## Ni2Sm3Ge3 [Cmcm], (010) facet
ML-RPBE results
hydrogen adsorption energy calculated with the RPBE functional: -0.3 eV

## a-La0.48Si0.41Al0.11O0.682N0.682
ML-r2SCAN+rVV10 results
remark: a learned potential made the glass
modulus of elasticity: 102 GPa

## Ba3Ca9Si12Bi8O48 [P21/c], potassium on the barium site
ML-HSE results
remark: further charges may be stable
(-/0) charge transition level above the VBM: 0.5 eV

## MnSi17N24 [Pm]
ML-HSE results
predicted energy gap: 1.6 eV